This document contains no calculations or measurements, only machine-learned estimates of what each named method would give. Some random noise has been added.

At the surrogate HSE06 level, the pair stabilization energy (energy saved by combining two neutral defects into a neutral complex) for substitutional Co on the La site immediately neighbouring Co substituting for La in rhombohedral LaAlO3 is 0.1 eV.
The surrogate HSE06 pair binding energy (neutral charge states, negative if unbound) for a single Sc interstitial in the first coordination shell of Si at a site normally held by O in α-Al2O3 is about 5.3 eV.
With surrogate HSE06, the pair dissociation energy (energy needed to split the neutral pair into isolated neutral defects) for the 1NN complex of a vacancy on the Zr sublattice with the Bi_Zr substitutional defect in HfZrO4 (Pc) is about 3.0 eV.
System: α-Al2O3 containing S at a site normally held by O and the Au-on-Al substitution as nearest neighbours; functional: surrogate HSE06; neutral complex binding energy: 2.20 eV.
Based on surrogate HSE06, the binding energy (neutral pair relative to its separate neutral parts, positive if bound) for substitutional Ge on the In site and C at an interstitial site in adjacent positions in the zinc-blende InP lattice is estimated at 1.6 eV.
